Values estimated by a neural network for real and hypothetical materials (not first-principles results):

Q: What does ML-HSE06+SOC give for the In$_{0.3125}$Al$_{0.6875}$As/In$_{0.5}$Al$_{0.1875}$Ga$_{0.3125}$P heterojunction on a (001) GaAs substrate (remark: this method failed a lab check)?
A: The valence band discontinuity ΔE$_{v}$ (positive if higher in the first layer) is 0.4 eV.

Task: estimate the ML-HSE06+SOC result for CdS0.5625Se0.4375/In0.375Al0.625As0.875Sb0.125 on In0.375Al0.625As(001) (remark: this method failed a lab check).
Answer: valence band discontinuity ΔE$_{v}$ (positive if higher in the first layer) -1.0 eV

Task: estimate the ML-HSE06+SOC result for In0.5625Al0.4375P/Hg0.1875Cd0.5Mg0.3125S on ZnS0.125Se0.875(001) (remark: this method failed a lab check).
Answer: valence band discontinuity ΔE$_{v}$ (positive if higher in the first layer) 0.8 eV

Task: estimate the ML-HSE06+SOC result for the AlAs$_{0.5}$P$_{0.5}$/AlP$_{0.9375}$Sb$_{0.0625}$ heterojunction on a (001) AlAs$_{0.4375}$P$_{0.5625}$ substrate (remark: this method failed a lab check).
Answer: valence band discontinuity ΔE$_{v}$ (positive if higher in the first layer) 0.0 eV

Task: estimate the ML-HSE06+SOC result for the cadmium selenide/aluminum phosphide heterojunction on a (001) GaSb substrate (remark: this method failed a lab check).
Answer: valence band discontinuity ΔE$_{v}$ (positive if higher in the first layer) -0.5 eV

Q: What does ML-HSE06+SOC give for the gallium arsenide/In$_{0.1875}$Al$_{0.8125}$As heterojunction on a (110) InAs$_{0.25}$P$_{0.75}$ substrate (remark: this method failed a lab check)?
A: The valence band discontinuity ΔE$_{v}$ (positive if higher in the first layer) is 0.5 eV.

Task: estimate the ML-HSE06+SOC result for ZnS0.125Se0.875/Si0.9375Ge0.0625 on Si(001) (remark: this method failed a lab check).
Answer: valence band discontinuity ΔE$_{v}$ (positive if higher in the first layer) -0.6 eV

Task: estimate the ML-HSE06+SOC result for GaAs0.1875Sb0.8125/Hg0.0625Mg0.9375S on GaAs(001) (remark: this method failed a lab check).
Answer: valence band discontinuity ΔE$_{v}$ (positive if higher in the first layer) 2.5 eV

Q: What does ML-HSE06+SOC give for the Al$_{0.0625}$Ga$_{0.9375}$As$_{0.9375}$Sb$_{0.0625}$/In$_{0.3125}$Al$_{0.375}$Ga$_{0.3125}$P heterojunction on a (001) GaAs substrate (remark: this method failed a lab check)?
A: The valence band discontinuity ΔE$_{v}$ (positive if higher in the first layer) is 0.7 eV.

Task: estimate the ML-HSE06+SOC result for the GaAs$_{0.0625}$Sb$_{0.9375}$/In$_{0.3125}$Al$_{0.6875}$As$_{0.625}$P$_{0.375}$ heterojunction on a (001) GaAs substrate (remark: this method failed a lab check).
Answer: valence band discontinuity ΔE$_{v}$ (positive if higher in the first layer) 1.6 eV

Task: estimate the ML-HSE06+SOC result for the cadmium selenide/gallium arsenide heterojunction on a (001) GaAs substrate (remark: this method failed a lab check).
Answer: valence band discontinuity ΔE$_{v}$ (positive if higher in the first layer) -0.6 eV

Q: What does ML-HSE06+SOC give for the aluminum antimonide/In$_{0.25}$Al$_{0.25}$Ga$_{0.5}$As$_{0.5}$Sb$_{0.5}$ heterojunction on a (001) In$_{0.25}$Al$_{0.75}$Sb substrate (remark: this method failed a lab check)?
A: The valence band discontinuity ΔE$_{v}$ (positive if higher in the first layer) is -0.2 eV.